ML-r2SCAN+rVV10 predicts that CaB2Se6 [Cmce] has a formation energy per atom of -0.61 eV per atom.